formula; symmetry; system; method; result
NbSe2/ML MoS2; -; -; ML-r2SCAN+rVV10; unrelaxed W_sep 0.3 J m-2
Pt5Mo3Re5Zn2Al; Pbam, #55; -; ML-DFT (r2SCAN); estimated band gap E_g 0.0 eV
Ag2MgSnTe4; I-42m; at 300 K; ML-r2SCAN+rVV10; κ_L (isotopically pure) 1.0 W/mK
Rb2N3; Fdd2, #43; -; ML-r2SCAN+rVV10; enthalpy of formation -0.2 eV/atom